Rough figures, taken from calculations and perturbed at random

Calculations on In migration by the vacancy mechanism in Al2O3 (C2/m) (θ-phase, on Al's site, paired with a vacancy of Al, charge -3) with approximate r²SCAN yield a barrier to migration in the [0 1 0] direction of 2.59 eV.
Calculations on a vacancy of Sn next to a vacancy of Sn in alpha-SnO (P4/nmm) with approximate HSE06 (remark: the host may rearrange around v_Sn–v_Sn(-2)) yield an E_bind (positive means attraction) for Fermi level at the valence band maximum of -0.02 eV.